Surrogate-model predictions (not simulated directly)

A neutral vacant O site (Va(O)) in ScIn2(AlO3)3 in C2/c, No. 15 (O-rich conditions) was studied in ML-DFT-r2SCAN, where its formation energy equals 5.36 eV.
Within ML-DFT-r2SCAN, a neutral vacant Hf site (Va(Hf)) in HfPtZn2 in Cmcm, No. 63 (Hf-rich conditions) is found to have a formation energy of 2.95 eV.